Values estimated by a neural network for real and hypothetical materials

With ML-DFT (r2SCAN), we obtain for Sr$_2$Fe$_2$Au (P4/mbm) an imaginary part of the interband dielectric function at 1.25 eV of 20.9.
Calculations on Ca$_6$Ti$_2$ON (Fm$\bar{3}$m) with ML-DFT (r2SCAN) yield an imaginary part of the interband dielectric function at 1.25 eV of 9.9.
Calculations on Y$_2$ScS$_3$ (P$\bar{3}$m1) with ML-DFT (r2SCAN) yield an imaginary part of the interband dielectric function at 1.25 eV of 1.97.
With ML-DFT (r2SCAN), we obtain for Ir12ZnIn3 (P4/mmm) an imaginary part of the interband dielectric function at 1.25 eV of 48.1.
With ML-DFT (r2SCAN), we obtain for IrAlB (Fm-3m) an imaginary part of the interband dielectric function at 1.25 eV of 10.8.
Calculations on TaPd5Zn2 (I4/mmm) with ML-DFT (r2SCAN) yield an imaginary part of the interband dielectric function at 1.25 eV of 26.1.
Calculations on TiTe$_2$ (C2/m) with ML-r2SCAN+rVV10 yield an imaginary part of the interband dielectric function at 1.25 eV of 17.5.
Calculations on Y$_2$Hf$_2$Al$_{10}$Ru$_3$Pt$_3$ (C2/m) with ML-DFT (r2SCAN) yield an imaginary part of the interband dielectric function at 1.25 eV of 26.0.
Calculations on LaScPt$_6$ (P4/mmm) with ML-DFT (r2SCAN) yield an imaginary part of the interband dielectric function at 1.25 eV of 15.7.
Calculations on TiPd$_2$Cu (P4/mmm) with ML-DFT (r2SCAN) yield an imaginary part of the interband dielectric function at 1.25 eV of 28.5.
With ML-DFT (r2SCAN), we obtain for Y2MnAgN (P4/mmm) an imaginary part of the interband dielectric function at 1.25 eV of 15.2.
With ML-DFT (r2SCAN), we obtain for Ca$_3$La$_8$In$_{12}$Co$_4$Ag$_9$ (P4/nmm) an imaginary part of the interband dielectric function at 1.25 eV of 30.7.
With ML-DFT (r2SCAN), we obtain for Fe4MnAl (P4/mmm) an imaginary part of the interband dielectric function at 1.25 eV of 30.9.
With ML-DFT (r2SCAN), we obtain for Ca$_2$Ir$_3$AlSi$_4$ (P$\bar{4}$m2) an imaginary part of the interband dielectric function at 1.25 eV of 29.0.
With ML-DFT (r2SCAN), we obtain for Ca2ZnP5Se3 (Cmmm) an imaginary part of the interband dielectric function at 1.25 eV of 2.04.
Calculations on PtIrSi (P4mm) with ML-DFT (r2SCAN) yield an imaginary part of the interband dielectric function at 1.25 eV of 20.0.